# Properties predicted by machine learning for possibly hypothetical materials

| crystal | space group | case | theory | remark | result |
|---|---|---|---|---|---|
| CaGe2O5 | P-1, no. 2 | - | ML-hybrid DFT (HSE06) | - | high-frequency relative permittivity 3.43 |
| Sr6As2N | P21/c, no. 14 | strontium–arsenic anti-site defect pair, charge: 0 | ML-DFT (r2SCAN) | - | swap energy ΔE_swap for two nearby atoms 3.94 eV |
| AlIn6As7 | R3, no. 146 | - | ML-r2SCAN+rVV10 | - | enthalpy of formation -0.38 eV atom⁻¹ |
| MnZnAu2 | P4/mmm | (112) surface | ML-DFT (r2SCAN) | - | surface energy 1.12 J/m2 |
| amorphous aluminum silicon zirconium oxynitride (Al0.59Si0.31Zr0.1O0.87N0.556) | - | - | ML-r2SCAN+rVV10 | a learned potential made the glass | Young's modulus E 169 GPa |
| (1 0 -1)-oriented Pd5O4 surface | P21/c, no. 14 | - | ML-DFT (r2SCAN) | - | WF 5.40 eV |
| WCdAlLa3O10 | P21/m, no. 11 | - | ML-DFT (r2SCAN) | - | static dielectric constant ε_0 29.1 |
| Au8PtNi4CrY | R-3m, no. 166 | - | ML-DFT (r2SCAN) | - | enthalpy of formation -0.19 eV atom⁻¹ |
| Au3Pt/a-HfSiO4 gate stack | - | - | ML-DFT (r2SCAN) | a learned potential made the glass; this method failed a lab check | metal gate effective work function 5.27 eV |
| PmCoIr | P21/m | - | ML-DFT (r2SCAN) | - | intrinsic resistivity at 300 K 75 μΩ·cm |
| (0001)-oriented W9K2H12 surface | P-31m, no. 162 | - | ML-DFT (r2SCAN) | - | WF 2.06 eV |
| Na2PtI6O18 | P3, no. 143 | C substitutional on O | ML-hybrid DFT (HSE06) | further charges may be stable | (1+/0) CTL above the VBM 2.32 eV |
| anti-ThCr2Si2-type Gd2BiO2(001) on top of orthorhombic Sr3P4(010) | - | - | ML-r2SCAN+rVV10 with HSE06 band edges | this method failed a lab check; 4f levels left out | Schottky barrier Φ_n 0.52 eV |
| MnSr8Ge6BO20 | Amm2, no. 38 | - | ML-DFT (r2SCAN) | - | predicted VBM–CBM gap 0.25 eV |
| Ga3Zr5TeN3 | Cmcm, no. 63 | - | ML-DFT (r2SCAN) | - | intrinsic resistivity at 300 K 57 μΩ·cm |
| Cu3Co | Pm-3m, no. 221 | - | ML-DFT (r2SCAN) | - | α_V/3 at 300 K 13.9 ppm/°C |
| NbGdNaKO5 | P4/nmm, no. 129 | Zr substitutional on Nb, in the growth that favours it most | ML-r2SCAN with HSE06 band edges | further charges may be stable | ΔH_f (E_F = E_VBM + E_g/2) -0.56 eV |
| amorphous Fe64Pb18Nb18 oxide | - | - | ML-r2SCAN+rVV10 | a learned potential made the glass | formation energy E_f -2.19 eV atom⁻¹ |
| amorphous Mg0.39P0.31Si0.3Ox | - | - | ML-DFT (r2SCAN) | a learned potential made the glass | dielectric constant κ (static) 5.82 |
| Ba0.5Sr0.5Sn0.25Ge0.75O3/Ba0.5Pb0.5TiO3 on SrTiO3(001) | - | - | an ML model of a dielectric-dependent hybrid + SOC | this method failed a lab check | conduction band lineup (Ba0.5Pb0.5TiO3 measured from Ba0.5Sr0.5Sn0.25Ge0.75O3) 1.34 eV |
| CoHfTa2O8 | Immm | - | ML-r2SCAN+U | - | bulk modulus K 214 GPa |
| MnBe4O5 | Pmn21, no. 31 | - | ML-hybrid DFT (HSE06) | - | high-frequency relative permittivity 3.21 |
| CdH4C11S2N4 | I-4m2 | interstitial N | ML-hybrid DFT (HSE06) | further charges may be stable | (1+/0) CTL above the VBM 0.82 eV |
| La3BO3N2 | Pnma | - | ML-r2SCANh | without LO-TO splitting | top zone-centre optical mode 1252 cm^-1 |
| NiGeF4 | C2/c, no. 15 | - | ML-r2SCAN+U | - | enthalpy of formation -2.18 eV atom⁻¹ |
| a-B0.6Al0.4O1.5/AlGaAs2 heterojunction | - | - | ML-r2SCAN with hybrid band edges | a learned potential made the glass; this method failed a lab check | CBO (B0.6Al0.4O1.5 minus AlGaAs2) 2.59 eV |
| Ga(010) on SnO2(100) (rutile structure) | - | - | ML-r2SCAN+rVV10 with HSE06 band edges | - | Schottky barrier Φ_n -0.55 eV |
| amorphous Ge19S34Se47 | - | - | ML-DFT (r2SCAN) | a learned potential made the glass | dielectric constant κ (static) 6.45 |
| MoPt2Si3/4H-SiC(000-1) stack | - | - | ML-r2SCAN with HSE06 band edges | this method failed a lab check | Schottky barrier Φ_n 1.27 eV |
| junction between GaP0.125As0.875 and GaP0.1875As0.8125, (001) orientation, at the in-plane lattice constant of GaAs | - | - | ML-HSE06 + SOC | this method failed a lab check | valence band lineup (GaAs0.875P0.125 measured from GaAs0.8125P0.1875) 0.02 eV |
| Ru3NiGa10Ba2 | P42/mcm, no. 132 | - | ML-DFT (r2SCAN) | - | enthalpy of formation -0.41 eV atom⁻¹ |
| amorphous Ge31La10Sb59 | - | - | an ML model of a learned potential | - | mass density 5.67 g/cc |